| formula | symmetry | case | functional | result |
|---|---|---|---|---|
| Sc7WB8 | Fm-3m | (110) surface | ML-RPBE | adsorption energy of O by RPBE -3.24 eV |
| V2Co9Ga(001) surface | P4/mmm | - | ML-RPBE | adsorption energy of H by RPBE -0.48 eV |
| DyP (dysprosium monophosphide) | I4/m | (110)-oriented surface | ML-RPBE | adsorption energy of O by RPBE -0.52 eV |
| N2Tc2AsSi(011) surface | Cmcm | - | an ML model of the study of adsorption in HSE06+D4 (starting from r2SCAN's structures) | adsorption energy of Cl by HSE06+D4 -1.51 eV |